Approximate values: calculated results with some random noise added.

The approximate r2SCAN GB segregation energy E_seg per defect for a Σ5(210) grain boundary in Cu, second form, with C in hole 1, in a 2-fold cell is about -1.3 eV.
For a Σ13(510) grain boundary in Cu with C at interstitial site 1, O at the roomy substitutional site and a vacancy at the tight site, the GB segregation energy E_seg per defect at the approximate r2SCAN (Ansatz, on a learned potential's structure, coarse mesh, cutoff ev: 700) level of theory is about -0.7 eV.
Modelling a (10-11) grain boundary in ruthenium with interstitial oxygen at both site 1 and site 2 with approximate r2SCAN, one finds that the GB segregation energy E_seg per defect is about -1.63 eV.
Approximate r2SCAN (Ansatz, relaxing) predicts the GB segregation energy E_seg per defect for a Σ5(310) grain boundary in Mo with O in hole 1 and O in hole 2 to be about -2.1 eV.
